Estimates from a network trained on simulations for known or invented materials.

ML-r2SCAN+rVV10 run on a-Si–Ba–O–N (32.9 at.% Si, 8.2 at.% Ba, 28.9 at.% O and 30 at.% N) (remark: a learned potential made the glass) finished: Young's modulus = 104 GPa
ML-r2SCAN+rVV10 run on a-Nb–Sc–O (22.6 at.% Nb, 8.4 at.% Sc and 69 at.% O) (remark: a learned potential made the glass) finished: Young's modulus = 84 GPa